Rough figures, taken from calculations and perturbed at random

Within approximate r²SCAN, Sb_i diffusion in gallium(III) arsenide (+1 charge state) is found to have a migration barrier (in all three dimensions) of 1.31 eV.

W migration by the interstitial mechanism in Si2N2O [Cmc21] (orthorhombic, charge +2, unpaired electrons: 2) was studied in approximate r²SCAN (remark: If the spin changes on the way, to 4 unpaired electrons, the barrier in r2SCAN could be as low as 0.76 eV; If the spin changes on the way, to 4 unpaired electrons, the barrier in HSE06 could be as low as 0.77 eV), where its migration barrier (along [0 0 1]) equals 1.35 eV.